These calculated values have been blurred a little, so none is exact.

Going by approximate DFT-r2SCAN, the migration barrier in the (1 0 0) plane for migration of the helium interstitial in monoclinic HfO$_{2}$ (q = 0) should be 1.96 eV.
The approximate DFT-HSE06 data give the migration energy (E$_{m}$) for three-dimensional transport for migration of the beryllium interstitial in ordered zinc-blende SiGe (q = +2) as about 0.17 eV.
The approximate DFT-HSE06 number for the migration energy (E$_{m}$) for three-dimensional transport of migration of the lithium interstitial in fluorite-type CaF$_{2}$ (q = +1) is about 0.74 eV.
The value we adopt for the approximate DFT-HSE06 migration barrier height along [0 1 0] of migration of the zirconium interstitial in orthorhombic YF$_{3}$ (q = +4) (remark: The lowest form's or the saddle's largest moves, in the smaller cell and then in HSE06, add up to over 0.8 Å, so HSE06's value is less sure) is about 1.7 eV.
